(10-10) Ti2GeC surface (space group #194) by ML-RPBE -> ΔE_OH* (RPBE) -0.83 eV